A fitted model's guesses for real and hypothetical materials (not first-principles results)

Within ML-r2SCAN shifted to the HSE06 gap, CuGd₄NaO₈ (Cmmm, No. 65) is found to have a direct absorption at 589 nm of 0.0 per μm.
amorphous B-Mo (37 at.% Mo, balance B, ρ = 2.445 g/cm³) was studied in ML-r2SCAN+rVV10 (remark: a learned potential made the glass; the potential biases the coordination), where its mean coordination equals 7.3.
P-6m2 WN(0001) on a R-3m Sb(0001) substrate was studied in ML-r2SCAN+rVV10, where its contact potential equals 1.03 eV.
Within ML-DFT (r2SCAN), Sr2Rh4GaSn3 (P-4m2) is found to have a reflectance (550 nm) of 56.1 %.
Within ML-DFT (r2SCAN), O₂₄P₆Ta₃Y (R3, No. 146) is found to have a largest shear thickness coupling k2 of 0.2 %.
Within ML-DFT (r2SCAN), BePSbTh (Cc, No. 9) (at 300 K) is found to have a lattice thermal conductivity of 8.6 W/(m K).
Within ML-DFT (r2SCAN), Hf3Ti3CoSb2 (P-62m) is found to have a transverse sound speed of 2.77 km/s.
CCl₁₂Hf₆ (R-3, No. 148) was studied in ML-DFT (r2SCAN), where its cohesive energy equals 5.12 eV/atom.
AlCaIn₂Mg (I-4m2, No. 119) was studied in ML-DFT (r2SCAN), where its lowest plasmon equals 12.0 eV.
Ca₅GeSi₂ (I4/mcm, No. 140) was studied in ML-DFT (r2SCAN), where its reflectance (dip in reflectance) equals 41.8 %.
Within ML-DFT (r2SCAN), ScZn8 (P21) is found to have an elastic constant (C11) of 133 GPa.
AsNbNi (Pnma, No. 62) was studied in ML-DFT (r2SCAN), where its log moment slope with log volume equals 4.09.